Rough figures, taken from calculations and perturbed at random

diamond cubic Si (Fd-3m), N on Si's site next to interstitial H by approximate HSE → pair binding energy (neutral pair from neutral constituents, > 0 is attractive) 2.6 eV
monoclinic hafnium oxide (No. 14), calcium substitutional on hafnium next to a sulfur substitutional on oxygen by approximate HSE (remark: the host may rearrange around Ca_Hf–S_O(+6); Ca_Hf–S_O(+6) may not be converged; Ca_Hf–S_O(+4) may not be converged) → (6+/4+) charge transition level above the VBM 0.23 eV
wurtzite gallium nitride (No. 186), beryllium substitutional on gallium next to a calcium substitutional on gallium by approximate HSE → pair binding energy (Fermi level in the middle of the gap, > 0 is attractive) -0.7 eV
corundum alumina, interstitial iron (Fe_i) diffusion, +2 charge state by approximate r²SCAN (remark: At the highest saddle the closed shell isn't the lowest electronic state; If the spin changes on the way, to 4 unpaired electrons, the barrier in r2SCAN could be as low as 3.06 eV; If the spin changes on the way, to 4 unpaired electrons, the barrier in HSE06 could be as low as 2.54 eV; If the spin changes on the way, to 2 unpaired electrons, the barrier in r2SCAN in the smaller cell could be as low as 3.61 eV) → migration barrier E_m in the [0 0 1] direction 5.19 eV
α-quartz SiO2 (P3221), Al on Si's site next to interstitial Li by approximate HSE (remark: some electrons of Al_Si–Li_i(-2) may be the host's own; the host may rearrange around Li_i(-1)) → pair binding energy (Fermi level at the conduction band minimum, > 0 is attractive) -0.01 eV
monoclinic zirconia, niobium substitutional on zirconium next to a silicon substitutional on zirconium by approximate HSE (remark: some electrons of Nb_Zr–Si_Zr(-2) may be the host's own) → pair binding energy ((Nb_Zr-Si_Zr)′′ formed from Nb_Zr′ + Si_Zr′, > 0 is attractive) 0.41 eV